Estimates, from a fitted model

For each compound: ML-estimated characteristic Debye temperature [kelvins]; ML-estimated highest Γ-point phonon frequency [cm⁻¹]; ML-estimated bulk modulus [GPa]
Be3Ge2: 582 522 96
Nb7.22Fe5.78: 403 323 205
W0.9P0.1: 318 367 315
Zr2.84Ni2Sn0.16: 288 259 128
BaMgPO: 337 501 59
LiMgCu: 316 354 42.9
Cr1.93Fe0.07GeC: 484 616 177
C2/m Ag3Zn2NbO6: 294 711 123
In4Rh2Y5: 258 200 79
Bi0.9Dy0.1VO4: 315 921 80
N4O8Rb2Se3Y8: 340 862 87
EuCu2Si1.5Ge0.5: 308 367 91
GeW3: 411 258 289
Al9Pd2Sr (#191): 392 369 86
GePtTa (#62): 254 249 208
CdS0.8Te0.2: 197 294 57